# Machine-learning estimates for known or invented materials (not simulated directly)

| formula | functional | remark | n-type barrier height [eV] |
|---|---|---|---|
| single-layer SnS/Cd(0001) | ML-r2SCAN+rVV10 with HSE06 band edges | this method failed a lab check | 0.7 |
| monolayer Bi2Te3 on Pd(100) | ML-r2SCAN+rVV10 with HSE06 band edges | this method failed a lab check | -0.4 |
| single-layer SnS<sub>2</sub>/Td-WTe<sub>2</sub> | ML-r2SCAN+rVV10 with HSE06 band edges | this method failed a lab check | 0.3 |
| single-layer MoSSe (S side down)/ZrSiSe | ML-r2SCAN+rVV10 with HSE06 band edges | this method failed a lab check | 0.6 |
| single-layer ZrS<sub>3</sub>/Cu<sub>3</sub>Au(111) | ML-r2SCAN+rVV10 with HSE06 band edges | this method failed a lab check | 0.1 |
| monolayer ZrS3 on Mg(10-10) | ML-r2SCAN+rVV10 with HSE06 band edges | this method failed a lab check | 0.1 |
| single-layer PdSe<sub>2</sub>/Cu(110) | ML-r2SCAN+rVV10 with HSE06 band edges | this method failed a lab check | 0.9 |
| single-layer WSSe (Se side down)/ZrSiTe | ML-r2SCAN+rVV10 with HSE06 band edges | this method failed a lab check | 1.6 |
| single-layer MoSe<sub>2</sub>/W(111) | ML-r2SCAN+rVV10 with HSE06 band edges | this method failed a lab check | 0.7 |
| single-layer WSSe (S side down)/graphite | ML-r2SCAN+rVV10 with HSE06 band edges | this method failed a lab check | 0.5 |
| single-layer ZrSe<sub>3</sub>/TiN(110) | ML-r2SCAN+rVV10 with HSE06 band edges | this method failed a lab check | 0.3 |
| single-layer SnO/Cu(100) | ML-r2SCAN+rVV10 with HSE06 band edges | this method failed a lab check | 1.6 |
| monolayer MoSi2N4 on Zn(0001) | ML-r2SCAN+rVV10 with HSE06 band edges | this method failed a lab check | 0.3 |
| monolayer MoSi2N4 on V(110) | ML-r2SCAN+rVV10 with HSE06 band edges | this method failed a lab check | 0.1 |
| single-layer SnS<sub>2</sub>/Al(111) | ML-r2SCAN+rVV10 with HSE06 band edges | this method failed a lab check | 0.9 |
| monolayer MoS2 on TiS2 | ML-r2SCAN+rVV10 with HSE06 band edges | this method failed a lab check | 1.6 |